Estimated by a model fitted to DFT

Calculations on P63/mcm Zr5Al3C(0001) on P-3m1 Ag2BaS2(0001) with surrogate r2SCAN+rVV10 (remark: this method failed a lab check: work of separation) yield a work of separation of 2.1 J/m².